strontium iron germanide SrFeGe2 (#2) by ML-r²SCAN -> ρ_0λ product 39 ×10⁻¹⁶ Ω m²
lanthanum copper silicide La2Cu2Si (#65) by ML-r²SCAN -> optical reflectivity R at 633 nm 53 %
C6H18ClN3O7F (#159) by ML-r2SCAN+rVV10 shifted to the HSE06 gap -> index of refraction for c-polarized light (589 nm) 1.6
Au(111) on Nb2C(01−11) (anti-CdI2 structure) by ML-r2SCAN+rVV10 (remark: this method failed a lab check) -> work of adhesion (capped at twice the metal surface energy) 2.5 J/m2
Sr2WO5 (P21/c) by ML-r2SCAN shifted to the HSE06 gap -> n(589 nm) 2.1
tantalum vanadium carbide Ta2VC2 (#12) by ML-r²SCAN -> Poisson's ratio σ 0.25
Sc2Pd3Al9 intermetallic (#15) by ML-r²SCAN -> ε_2^inter(1.25 eV) 32
yttrium zinc osmium silicide Y3ZnOs3Si2 (#189) by ML-r²SCAN -> ε_2^inter(1 eV) 28
CaPd9In2 (P4/mmm) by ML-r²SCAN -> ε_2^inter(1 eV) 33
MgWO4·H2O (#2) by ML-r2SCAN+rVV10 -> highest zone-centre LO frequency 3699 cm^-1
AlGeOF5 (#13) by ML-r2SCAN+rVV10 -> density of states effective mass for electrons 0.6 m_0
Ag14AuAl intermetallic (#38) by ML-r²SCAN -> bulk resistivity times mean free path along the axis where the product is largest 13 ×10⁻¹⁶ Ω m²
CuP2S4O16 (#2) by ML-r2SCAN and HSE06 -> reflectivity below the band gap 0.052
barium magnesium tin oxide BaMg2Sn2O7 (#139) by ML-r²SCAN -> elastic stiffness C44 96 GPa
Ti3WRu2 intermetallic (#122) by ML-r²SCAN -> elastic stiffness C44 83 GPa
Ca6AgGa5 intermetallic (#65) by ML-r²SCAN -> volume-normalized absorption cross section of a small nanosphere in water (700–1350 nm) 5.6 μm²/μm³
NiMn3Cr2(VO4)6 (P1) by ML-r2SCAN+U -> Poisson's ratio σ 0.32
Au2AgIn (I-4m2) by ML-r²SCAN -> T_Debye 154 K
NdRu4Ca intermetallic (#216) by ML-r²SCAN (remark: 4f moments left out) -> spin polarization ratio at the Fermi energy (absolute value) 35 %
La6P2NGa3 (#12) by ML-r2SCAN+rVV10 -> formation energy with SOC -1.1 eV/atom
Ga4Co6Ni3Mo2S8 (P-3m1) by ML-r2SCAN+rVV10 -> crystal binding energy relative to isolated atoms 4.5 eV/atom
Hg3AsS4Br (P63mc) by ML-r2SCAN with spin–orbit coupling -> magnitude of the valence-band spin splitting 7.7 meV
KNpF6 (R-3) by ML-r²SCAN -> density of states effective mass for electrons 30 m_0
BaMnSn (P4/nmm) by ML-r²SCAN -> phonon free energy F_ph(200 K) -17 meV atom⁻¹
LaNiZnAl2 intermetallic (#44) by ML-r²SCAN -> ε_2^inter(1 eV) 33
InAgAu2Zn2 intermetallic (#164) by ML-r²SCAN -> density of states at the Fermi energy including spin-orbit interaction 0.26 per eV per atom
natrotantite (Na2Ta4O11) by ML-r²SCAN -> bulk modulus under hydrostatic loading 176 GPa
amorphous germanium gallium tin oxide (Ga/(Ge+Ga+Sn) = 0.25, Sn/(Ge+Ga+Sn) = 0.15) by ML-r2SCAN+rVV10 (remark: a learned potential made the glass) -> mean cation coordination number 4.6
AcV2CaPt intermetallic (#123) by ML-r²SCAN -> ε_2^inter(2 eV) 19
Na2CaAlBiF10 (#5), T = 300 K by ML-r²SCAN -> lattice thermal conductivity along the c axis 1.1 W/(m·K)
Zn2VGa (Fm-3m) by ML-r²SCAN -> phonon free energy F_ph(600 K) -152 meV atom⁻¹
CsLi2F2Cl (#63) by ML-r2SCAN+rVV10 shifted to the HSE06 gap -> static electronic birefringence 0.017